Rough figures, taken from calculations and perturbed at random

h-BN in P63/mmc, Al on B's site next to Al on B's site
functional: approximate HSE06 hybrid DFT
remark: Al_B–Al_B(0) has rearranged away from the named sites
E_b (Al(B)× + Al(B)× -> (Al(B)–Al(B))×, isolated defects minus complex): 0.88 eV

hexagonal lanthanum(III) oxide, Oᵢ–Al(La) pair
functional: approximate HSE06 hybrid DFT
remark: the host may rearrange around Al_La–O_i(+2); the host may rearrange around O_i(+2)
E_b (Al(La)× + Oᵢ•• -> (Al(La)–Oᵢ)••, isolated defects minus complex): -0.09 eV

diamond (carbon), N(C)–Ge(C) pair
functional: approximate HSE06 hybrid DFT
E_b (Ge(C)× + N(C)• -> (Ge(C)–N(C))•, isolated defects minus complex): 1.28 eV

monoclinic hafnium dioxide in P2₁/c, monoclinic, Mg(Hf)–In(Hf) pair
functional: approximate HSE06 hybrid DFT
remark: the host may rearrange around In_Hf–Mg_Hf(0); the host may rearrange around Mg_Hf(+1)
E_b (In(Hf)′ + Mg(Hf)• -> (In(Hf)–Mg(Hf))×, isolated defects minus complex): 0.83 eV

2H-tungsten diselenide in P6₃/mmc, hexagonal, Hᵢ–Re(W) pair
functional: approximate HSE06 hybrid DFT
remark: the donor level of Re_W is probably too deep
E_b (neutral defects, isolated defects minus complex): 0.29 eV

hexagonal germanium oxide, P(Ge)–N(O) pair
functional: approximate HSE06 hybrid DFT
E_b (N(O)′ + P(Ge)• -> (N(O)–P(Ge))×, isolated defects minus complex): 1.57 eV

corundum (aluminium oxide), Si(Al)–Ca(Al) pair
functional: approximate HSE06 hybrid DFT
E_b (Ca(Al)′ + Si(Al)• -> (Ca(Al)–Si(Al))×, isolated defects minus complex): 0.57 eV

gallium(III) nitride, Mn(Ga)–Al(Ga) pair
functional: approximate HSE06 hybrid DFT
E_b (Al(Ga)× + Mn(Ga)× -> (Al(Ga)–Mn(Ga))×, isolated defects minus complex): 0.22 eV

zinc(II) oxide, N(O)–In(Zn) pair
functional: approximate HSE06 hybrid DFT
E_b (In(Zn)• + N(O)× -> (In(Zn)–N(O))•, isolated defects minus complex): 0.21 eV

zinc blende SiGe, P(Ge)–P(Ge) pair, ordered arrangement of the alloy atoms
functional: approximate HSE06 hybrid DFT
remark: P_Ge–P_Ge(0) can rearrange into a lower defect; P_Ge–P_Ge can rearrange into a lower defect
E_b (P(Ge)• + P(Ge)• + 2 e⁻ -> (P(Ge)–P(Ge))×, isolated defects minus complex): -0.02 eV

4H-silicon carbide, S(C)–Ga(Si) pair
functional: approximate HSE06 hybrid DFT
E_b (Ga(Si)′ + S(C)• -> (Ga(Si)–S(C))×, isolated defects minus complex): 1.03 eV

HZO in Pc, monoclinic, Hᵢ–Ta(Hf) pair, ordered arrangement of the alloy atoms
functional: approximate HSE06 hybrid DFT
E_b (Ta(Hf)• + Hᵢ• -> (Ta(Hf)–Hᵢ)••, isolated defects minus complex): 0.31 eV

beta-gallia in C2/m, monoclinic, Zn(Ga)–Be(Ga) pair
functional: approximate HSE06 hybrid DFT
E_b (Be(Ga)× + Zn(Ga)′ -> (Be(Ga)–Zn(Ga))′, isolated defects minus complex): -0.3 eV

rutile stannic oxide in P4₂/mnm, tetragonal, Vac(O)–Ga(Sn) pair
functional: approximate HSE06 hybrid DFT
E_b (Ga(Sn)′ + Vac(O)•• -> (Ga(Sn)–Vac(O))•, isolated defects minus complex): 1.57 eV

gallium(III) arsenide, Zn(Ga)–In(Ga) pair
functional: approximate HSE06 hybrid DFT
E_b (Fermi energy at the valence band edge, isolated defects minus complex): -0.11 eV

silicon, Ga(Si)–Au(Si) pair
functional: approximate HSE06 hybrid DFT
E_b (Au(Si)′ + Ga(Si)′ -> (Au(Si)–Ga(Si))′′, isolated defects minus complex): 0.17 eV

cadmium telluride, Vac(Te)–Ga(Cd) pair
functional: approximate HSE06 hybrid DFT
E_b (Ga(Cd)• + Vac(Te)× + 2 e⁻ -> (Ga(Cd)–Vac(Te))′, isolated defects minus complex): 0.63 eV

dicopper oxide in Pn3̄m, cubic, Na(Cu)–Cl(O) pair
functional: approximate HSE06 hybrid DFT
E_b (neutral defects, isolated defects minus complex): 0.03 eV

CuAu-I ordered InGaAs2 in P-4m2, S on As's site next to a vacancy of In, an ordered alloy
functional: approximate HSE06 hybrid DFT
remark: v_In can rearrange into a lower defect
E_b (S(As)• + Vac(In)′′ -> (S(As)–Vac(In))′, isolated defects minus complex): 0.52 eV

cubic indium sesquioxide, Sn(In)–Hf(In) pair
functional: approximate HSE06 hybrid DFT
E_b (Fermi energy at mid-gap, isolated defects minus complex): -0.37 eV

2H-MoS2 in P63/mmc, F on S's site next to Nb on Mo's site
functional: approximate HSE06 hybrid DFT
E_b (F(S)× + Nb(Mo)′ -> (F(S)–Nb(Mo))′, isolated defects minus complex): 0.29 eV

anatase TiO2 in I41/amd, F on O's site next to a vacancy of Ti
functional: approximate HSE06 hybrid DFT
remark: the host may rearrange around F_O–v_Ti(+2); the host may rearrange around v_Ti(0)
E_b (Fermi level at the host's own trapped hole's level, isolated defects minus complex): 0.72 eV